Surrogate-model predictions

Task: estimate the ML-estimated HSE06 hybrid DFT result for vacancy-assisted diffusion of substitutional phosphorus on oxygen sites in tetragonal strontium titanate (singly negative).
Answer: migration barrier 2.61 eV